Estimates, from a fitted model

For each compound: ML-estimated Debye temperature Θ_D [K]; ML-estimated formation enthalpy [eV/atom]; ML-estimated thermal conductivity [W/(m K)]; ML-estimated melting temperature T_m [K]
Sc$_{3}$As | 367 -0.9 3.28 2000
Ca$_{6}$TaTi$_{2}$Au$_{8}$ | 195 -0.57 15.3 1300
TaZnS2 | 280 -1.1 8.2 1500
Ni$_{2}$OSi$_{2}$ | 456 -0.9 31.7 1400
KFeP (P4/nmm) | 297 -0.52 7.0 1200
NaAl$_{0.99}$Ga$_{0.01}$Si (P4/nmm) | 377 -0.20 4.20 1000
LaCoP | 316 -1.1 5.6 1700
PrEuO$_{3}$ | 369 -3.6 3.49 2400